ML-HSE06 gives the HfSnO4 (101) surface (I41/a, No. 88) (from the bulk band edges) a valence band maximum below the vacuum level of 7.8 eV.